Machine-learning estimates (not simulated directly).

ML-r2SCAN with hybrid band edges gives the InGaAs<sub>2</sub>–AlGaO<sub>3</sub> interface (remark: a learned potential made the glass; this method failed a lab check) a conduction-band offset ΔE<sub>c</sub> (barrier for electrons) of 1.65 eV.